Neural-network predictions for known or invented materials (not first-principles results).

[ML-r2SCAN] monoclinic Sc2PdGe [P2_1/m]: Im(ε) at 633 nm = 19
[ML-r2SCAN+U] hexagonal Fr3YUFe2F15 [P6_3/mmc]: average volume per atom = 18 Å³ per atom
[ML-r2SCAN] hexagonal Ac4Ga5Sn15 [P6/mmm]: D(E_F) = 0.40 per eV per atom
[ML-r2SCAN with spin–orbit coupling] orthorhombic (H3O)NO3 [Pna2_1]: k-linear conduction-band spin-splitting coefficient = 0.024 eV Å
[ML-r2SCAN] orthorhombic Ta5NiPd2Ag2 [Pnma]: crystal density = 14 g/cm3
[ML-r2SCAN with spin–orbit coupling] orthorhombic Sb(SeO4)F3 [P2_12_12_1]: magnitude of the valence-band spin splitting = 0.0 meV
[ML-r2SCAN+U] rhombohedral Cs2V4O9 [R3m]: DOS effective mass m_d* of the conduction band = 17 mₑ
[ML-r2SCAN+U shifted to the HSE06 gap] triclinic Li2TaMnPO7 [P1]: maximum theoretical PV efficiency for a 0.5-micrometer-thick absorber (direct absorption only) = 0 %